Surrogate-model predictions

With ML-r²SCAN+rVV10, we obtain for P6422 TaSi2(10-10) on Fm-3m Fe3Si(110) a work of separation of 3.6 J/m².

With ML-r²SCAN+rVV10, we obtain for BaMoO3 (111) covered by RhSi (111) a work of separation of 3.1 J/m².

Calculations on CdGeAs2 (110) covered by CoPt (101) with ML-r²SCAN+rVV10 (remark: this method failed a lab check: work of separation) yield a work of separation of 2.1 J/m².

With ML-r²SCAN+rVV10, we obtain for Fm-3m Rb2S(111) on P-421m BaTe3(101) a work of separation of 0.3 J/m².

With ML-r²SCAN+rVV10, we obtain for Gd2Sn2O7 (110) covered by Cu2O (110) a work of separation of 1.3 J/m².

With ML-r²SCAN+rVV10, we obtain for RbCaF3 (100) covered by ZrSi2 (010) (remark: this method failed a lab check: work of separation) a work of separation of 1.1 J/m².

Calculations on Cu3Al (021) covered by TbTe (100) with ML-r²SCAN+rVV10 yield a work of separation of 1.5 J/m².

With ML-r²SCAN+rVV10, we obtain for LaNbO4 (010) covered by YH2 (110) (remark: this method failed a lab check: work of separation) a work of separation of 1.4 J/m².

Calculations on ZrGeO4 (112) covered by Nb (100) with ML-r²SCAN+rVV10 (remark: this method failed a lab check: work of separation) yield a work of separation of 3.3 J/m².

With ML-r²SCAN+rVV10, we obtain for Al (111) covered by Th (111) a work of separation of 2.4 J/m².

Calculations on Pm-3m TiIr3(100) on P-421c Pd4Se(110) with ML-r²SCAN+rVV10 yield a work of separation of 4.6 J/m².

With ML-r²SCAN+rVV10, we obtain for Sb2Te2Se (0001) covered by MnS (100) a work of separation of 0.4 J/m².